{"formula": "strontium bismuth oxide SrBi2O6", "sg": "P-31m, #162", "xc": "ML-HSE06", "electronic permittivity": 3.8}
{"formula": "P63mc AlN(10-10) on P63/mmc BaAgSb(10-10)", "xc": "ML-r2SCAN+rVV10 with HSE06 band edges", "valence offset (film less substrate) [eV]": -3.2}
{"formula": "glassy Hf0.55La0.45O1.403N0.248", "xc": "ML-r2SCAN+rVV10", "remark": "a learned potential made the glass", "density [g/cm³]": 7.9}
{"formula": "Immm CsS(011) on P-3m1 MgCl2(0001)", "xc": "ML-r2SCAN+rVV10", "remark": "this method failed a lab check", "work of separation [J/m²]": 0.1}